Estimates for ideal, clean interfaces

Q: What does estimated r²SCAN+rVV10 give for Ta3B2(100) on VNi3(101)?
A: The ideal work of separation (W_sep) is 6.02 J/m^2.

Q: What does estimated r²SCAN+rVV10 give for Pt2Si(101) on RbHoO2(10-11) (remark: this method failed a lab check: work of separation)?
A: The ideal work of separation (W_sep) is 0.8 J/m^2.

Task: estimate the estimated r²SCAN+rVV10 result for LiGa(110) on hexagonal CdSe(11-20) (remark: this method failed a lab check: work of separation).
Answer: ideal work of separation (W_sep) 0.97 J/m^2

Q: What does estimated r²SCAN+rVV10 give for RbSmSe2(0001) on Si(111)?
A: The ideal work of separation (W_sep) is 0.42 J/m^2.

Q: What does estimated r²SCAN+rVV10 give for RuAs2(010) on tetragonal GeO2(101)?
A: The ideal work of separation (W_sep) is 0.74 J/m^2.

Q: What does estimated r²SCAN+rVV10 give for IrGe4(10-11) on LaZn(110)?
A: The ideal work of separation (W_sep) is 2.32 J/m^2.

Task: estimate the estimated r²SCAN+rVV10 result for HfRu(111) on Mg4Ta2O9(0001) (remark: this method failed a lab check: work of separation).
Answer: ideal work of separation (W_sep) 1.55 J/m^2

Q: What does estimated r²SCAN+rVV10 give for HfH2(101) on CaIn2P2(0001) (remark: this method failed a lab check: work of separation)?
A: The ideal work of separation (W_sep) is 1.63 J/m^2.

Task: estimate the estimated r²SCAN+rVV10 result for Co2MnSi(111) on SrF2(111) (remark: this method failed a lab check: work of separation).
Answer: ideal work of separation (W_sep) 1.12 J/m^2

Task: estimate the estimated r²SCAN+rVV10 result for P63/mmc MoTe2(0001) on P4/nmm BaZrN2(001).
Answer: ideal work of separation (W_sep) 0.5 J/m^2

Q: What does estimated r²SCAN+rVV10 give for Cu(110) on ThS2(001) (remark: this method failed a lab check: work of separation)?
A: The ideal work of separation (W_sep) is 1.63 J/m^2.

Q: What does estimated r²SCAN+rVV10 give for RuAs2(101) on AgGaSe2(101)?
A: The ideal work of separation (W_sep) is 1.16 J/m^2.

Task: estimate the estimated r²SCAN+rVV10 result for P-62m CaAgAs(10-10) on R-3m Sb2Te2Se(0001).
Answer: ideal work of separation (W_sep) 0.72 J/m^2

Q: What does estimated r²SCAN+rVV10 give for K(110) on cubic GeTe(100) (remark: this method failed a lab check: work of separation)?
A: The ideal work of separation (W_sep) is 0.7 J/m^2.

Task: estimate the estimated r²SCAN+rVV10 result for Zn(0001) on Mo2C(101) (ζ-Fe2N structure) (remark: this method has passed no lab check, and failed one on pairs that react).
Answer: separation work 2.67 J/m^2

Task: estimate the estimated r²SCAN+rVV10 result for ScPt(110) on ZnTe(110) (remark: this method failed a lab check: work of separation).
Answer: ideal work of separation (W_sep) 1.14 J/m^2

Q: What does estimated r²SCAN+rVV10 give for LiC(011) on CuRhO2(11-20)?
A: The ideal work of separation (W_sep) is 2.03 J/m^2.

Q: What does estimated r²SCAN+rVV10 give for VB2(10-11) on PrScO3(001) (remark: this method failed a lab check: work of separation)?
A: The ideal work of separation (W_sep) is 1.7 J/m^2.

Q: What does estimated r²SCAN+rVV10 give for Cu2GeTe3(101) on Mg(0001)?
A: The ideal work of separation (W_sep) is 1.04 J/m^2.

Task: estimate the estimated r²SCAN+rVV10 result for P4/nmm ZrSiS(001) on Fd-3m LaNi2(111).
Answer: ideal work of separation (W_sep) 1.69 J/m^2

Q: What does estimated r²SCAN+rVV10 give for P63/mmc YSF(10-10) on Fm-3m RbH(100)?
A: The ideal work of separation (W_sep) is 0.44 J/m^2.

Q: What does estimated r²SCAN+rVV10 give for Pt2Si(100) on WN(10-12)?
A: The ideal work of separation (W_sep) is 3.81 J/m^2.

Q: What does estimated r²SCAN+rVV10 give for Im-3m Cs(110) on R-3m PtCoO2(01-12)?
A: The ideal work of separation (W_sep) is 1.09 J/m^2.

Q: What does estimated r²SCAN+rVV10 give for YGa2(0001) on Rb2PbCl6(111) (remark: this method failed a lab check: work of separation)?
A: The ideal work of separation (W_sep) is 3.49 J/m^2.